Estimated by a model fitted to DFT

[ML-predicted hybrid DFT (HSE06)] C (Fd-3m, #227), Sn substitutional next to a vanadium interstitial (remark: shallow levels aren't counted): (0/+) donor level below the conduction band = 1.95 eV
[ML-predicted HSE06] zinc-blende GaAs, complex of N occupying one As site and Ta occupying one Ga site at nearest-neighbour separation (remark: shallow levels aren't counted): +2/+1 thermodynamic level below the CBM = 0.98 eV
[ML-estimated HSE06] diamond cubic Si (Fd-3m), first-neighbour pair formed by the Cu interstitial and one O atom in an interstitial position (remark: shallow levels aren't counted): transition level below conduction band (+1/0) = 0.07 eV
[estimated HSE06] monoclinic HfO2, Be on Hf's site next to Mg on Hf's site (remark: shallow levels aren't counted): E_C − ε(-2/-4) = 3.49 eV
[ML-predicted HSE06] β-Ga2O3, Sn on Ga's site next to interstitial Ga (remark: shallow levels aren't counted): +4/+2 thermodynamic level below the CBM = 1.08 eV
[surrogate HSE06] 4H-SiC, Fe_C substitution paired with sulfur replacing a carbon atom (remark: shallow levels aren't counted): depth of the +3/+2 level below the CBM = 2.65 eV
[ML-estimated HSE06] wurtzite AlN, single Se atom replacing N next to substitutional Ca on the Al site (remark: shallow levels aren't counted): +2/0 thermodynamic level below the CBM = 4.62 eV
[ML-HSE06] wurtzite ZnO, substitutional S on the O site next to a single Ti atom replacing Zn (remark: shallow levels aren't counted): transition level below conduction band (+2/+1) = 0.34 eV
[ML-estimated HSE06] MgO (Fm-3m), Cr atom at an interstitial site beside a Co atom at an interstitial site (remark: shallow levels aren't counted): +3/+2 transition level relative to the CBM (downward) = 3.84 eV
[estimated HSE06] crystalline InGaZnO4, with Ga and Zn ordered in rows, substitutional titanium on the indium sublattice beside lithium at a gallium site (remark: shallow levels aren't counted): +1/0 level below the conduction band minimum = 2.52 eV
[surrogate HSE06] wurtzite BeO, complex of substitutional B on the Be site and Cu occupying one Be site at nearest-neighbour separation (remark: shallow levels aren't counted): -2/-4 thermodynamic level below the CBM = 0.65 eV
[estimated HSE06] α-quartz SiO2 (P3221), Sn on the Si sublattice paired with a single Ca atom replacing Si at nearest-neighbour distance (remark: shallow levels aren't counted): transition level below conduction band (+2/+1) = 7.57 eV
[estimated HSE06] cubic Sc2O3, N_O-Cu_i complex (remark: shallow levels aren't counted): +1/0 level below the conduction band minimum = 2.97 eV
[estimated HSE06] bulk 2H-MoS2, single In atom replacing Mo directly beside Ti on the Mo sublattice (remark: shallow levels aren't counted): distance of the -1/-2 level below the conduction band = 1.04 eV
[ML-estimated HSE06] cubic BN, complex of C on the B site and a Ga atom occupying a B site (remark: shallow levels aren't counted): transition level below conduction band (+1/0) = 0.94 eV
[surrogate HSE06] zinc-blende ZnS (F-43m), F substituting for S in the first coordination shell of an empty S lattice site (remark: shallow levels aren't counted): ε(+3/+1) measured down from the conduction band edge = 2.18 eV
[ML-predicted HSE06] sapphire (Al2O3), complex of Fe occupying one Al site and Fe on the Al sublattice at nearest-neighbour separation (remark: shallow levels aren't counted): transition level below conduction band (+2/+1) = 7.47 eV
[estimated HSE06] rutile GeO2, P atom occupying a Ge site beside La in place of one Ge atom (remark: shallow levels aren't counted): CBM-referenced depth of ε(+2/+1) = 3.57 eV
[estimated HSE06] B3 AlAs, complex of a Be atom occupying an Al site and substitutional Mn on the Al sublattice (remark: shallow levels aren't counted): E_C − ε(-1/-2) = 0.82 eV
[ML-HSE06] ceria (CeO2) (Fm-3m), 1NN complex of F at an interstitial site with a single Cd atom replacing Ce (remark: shallow levels aren't counted): 0/-1 thermodynamic level below the CBM = 2.65 eV
[ML-HSE06] diamond-cubic Ge (Fd-3m), vacant germanium site paired with a carbon atom at an interstitial site (remark: shallow levels aren't counted): 0/-1 transition level relative to the CBM (downward) = 0.43 eV
[estimated HSE06] hexagonal La2O3, Ge replacing a La atom beside Ga replacing an O atom (remark: shallow levels aren't counted): -3/-4 transition level relative to the CBM (downward) = 0.53 eV
[ML-predicted HSE06] C-type Y2O3, Sn_Y substitutional defect in the first coordination shell of an extra Ni atom between lattice sites (remark: shallow levels aren't counted): distance of the -1/-2 level below the conduction band = 0.47 eV
[ML-estimated HSE06] β-Si3N4, 1NN complex of P at a site normally held by N with one Ge atom in place of a host Si atom (remark: shallow levels aren't counted): charge transition level (+1/0) below the conduction band minimum = 4.84 eV